{"compound": "C₁₆H₁₁NO₃", "space_group": "P2₁/m, #11", "method": "ML-HSE06", "clamped-ion dielectric permittivity ε(∞)": 3.2}
{"compound": "HgIn₂Te₂(301̄) slab", "space_group": "P2₁/m, #11", "method": "ML-r2SCAN+rVV10", "surface formation energy [J/m^2]": 0.4}
{"compound": "PO(OH)", "space_group": "Pnma, #62", "method": "ML-r2SCAN+rVV10", "ΔEf [eV per atom]": -1.6}
{"compound": "K₂BiIrO₆", "space_group": "P1̄, #2", "method": "ML-r2SCAN+rVV10", "incompressibility [GPa]": 74}